Approximate values from a learned model for known or invented materials

We ran ML-DFT-r2SCAN on TaS3 (P-1) and found that its α_V/3 at 300 K is 11 ppm/K.